Source of all values: a machine-learned model estimating the named method's output, not calculations or measurements. Some random noise has been added.

With estimated HSE06, the trap binding energy (last interstitial only, all species neutral, positive if trapped) for the B interstitial bound to the vacancy-centred Al2V cluster in Si is 5.15 eV.
Method: estimated HSE06; property: complex binding energy for neutral defects (positive = bound); structure: interstitial N next to interstitial Zn in 3C-SiC (F-43m); value: 2.4 eV.
At the estimated r2SCAN level, the dopant segregation energy (best interface site relative to the semiconductor interior, negative if the interface is preferred) for Pt at an interstitial site located at the Si(001)/SiO2 boundary (remark: an idealized interface; a learned potential made the glass) is -1.03 eV.
The estimated r2SCAN number for the bulk-to-interface segregation energy of substitutional B at the plane of contact between Sc and Ge(110) (remark: an idealized interface) is about -0.32 eV.
For the interstitial trapping energy (energy before capture minus energy after, neutral charge states throughout) for the Pd interstitial trapped by the vacancy-dopant cluster Al2V in germanium, the estimated HSE06 value is 3.4 eV.
Note that the estimated r2SCAN segregation energy (minimum dopant energy over interface sites minus its energy within the semiconductor) for P at a site normally held by Si at the interface of Ti on SiGe(001) (remark: an idealized interface) is about -1.8 eV.
In the case of one P atom in place of a host Si atom at an interface site in the Sr/Si(110) stack (remark: an idealized interface), the segregation energy (minimum dopant energy over interface sites minus its energy within the semiconductor) from estimated r2SCAN is about -1.58 eV.
Note on Ru(0001) on rutile-structured TiO2(110) with 13.1 atoms of F per square nanometre where the two meet (remark: not checked against measurements): film-substrate work of separation (including relaxation, with the impurity remaining on the surface where it is more stable) with estimated r2SCAN is 0.0 J/m^2.
If you need the work of separation (relaxed separated slabs minus the joined interface, per unit area, with the impurity on its preferred side) for the Pt(111)/PtCoO2(01-12) interface after the addition of 9.7e14 atoms/cm² of S (remark: this method has passed no lab check, and failed one on pairs that react), estimated r2SCAN+rVV10 gives 1.2 J/m^2.
According to estimated HSE06, the incremental binding energy (separate cluster and interstitial minus the combined complex, all neutral) for the complex formed when the Zn_i defect joins a monovacancy with three P substituted in its first shell in α-germanium equals 4.5 eV.
